Surrogate-model predictions

With ML-HSE06, we obtain for the Ca_Hf-N_i complex in baddeleyite-type HfO2 a binding energy (positive if they attract) (Ca_Hf(-2) + N_i(+2) → Ca_Hf–N_i(0)) of 1.7 eV. With estimated HSE06, we obtain for Cu at an interstitial site and one N atom in an interstitial position on neighbouring sites in silicon a binding energy (positive if they attract) (Fermi level at mid-gap) of 1.19 eV. Calculations on O interstitial carrying total charge -2 in SiC (F-43m) (3C) with ML-estimated HSE06 yield a migration barrier of 2.62 eV.